# Values estimated by a neural network (not simulated directly)

Calculations on a tungsten(IV) sulfide(201) slab [P4_12_12] (from the bulk band edges) with ML-r²SCAN yield a valence band maximum below the vacuum level of 5.35 eV.
With ML-HSE06, we obtain for a Na3Rb20CsTe12(201) slab [Pnma] (from the bulk band edges) a valence band maximum below the vacuum level of 3.50 eV.
With ML-HSE06, we obtain for a Mo10Tl3Cl21O16(1-21) slab [P-1] (from the bulk band edges) a valence band maximum below the vacuum level of 7.04 eV.
With ML-r²SCAN, we obtain for the (111) surface of GdSc3O6 [Ia-3] (from the bulk band edges) a valence band maximum below the vacuum level of 6.26 eV.
Calculations on the (112) surface of BeHfN2 [I41/amd] (from the bulk band edges) with ML-HSE06 yield a valence band maximum below the vacuum level of 5.01 eV.
With ML-HSE06, we obtain for a TaMnO3F(112) slab [P-1] (from the bulk band edges) a valence band maximum below the vacuum level of 7.24 eV.
Calculations on a Be2CdS3(130) slab [Cmc2_1] (from the bulk band edges) with ML-HSE06 yield a valence band maximum below the vacuum level of 6.83 eV.
Calculations on a Ti2ON2(112) slab [I4/mmm] (from the bulk band edges) with ML-r²SCAN yield a valence band maximum below the vacuum level of 5.10 eV.
Calculations on the (110) surface of CsKTi3PbO9 [Pmc21] (from the bulk band edges) with ML-r²SCAN yield a valence band maximum below the vacuum level of 6.13 eV.
With ML-HSE06, we obtain for a EuFrBr3(100) slab [Pnma] (from the bulk band edges) a valence band maximum below the vacuum level of 4.91 eV.
Calculations on an aragonite-type lanthanum orthoborate(100) slab (from the bulk band edges) with ML-r²SCAN yield a valence band maximum below the vacuum level of 6.31 eV.
With ML-r²SCAN+rVV10, we obtain for a zirconium chloride(10-1) slab [P2/c] (from the bulk band edges) a valence band maximum below the vacuum level of 8.31 eV.
With ML-r²SCAN, we obtain for the (110) surface of GaAlTeO6 [P42nm] (from the bulk band edges) a valence band maximum below the vacuum level of 8.48 eV.
Calculations on the (001) surface of YNbO4 [P21/c] (from the bulk band edges) with ML-HSE06 yield a valence band maximum below the vacuum level of 7.38 eV.
With ML-r²SCAN, we obtain for a Ru2RaO6(10-11) slab [P-31m] (from the bulk band edges) a valence band maximum below the vacuum level of 5.70 eV.
Calculations on a HfCu2O3(102) slab [P4/nmm] (from the bulk band edges) with ML-r²SCAN yield a valence band maximum below the vacuum level of 4.62 eV.